Properties predicted by machine learning for materials that may not exist (not calculations):

| compound | space group | method | low-frequency dielectric constant |
|---|---|---|---|
| ZnGaAsTe | Pna21 | ML-r2SCAN+rVV10 | 12 |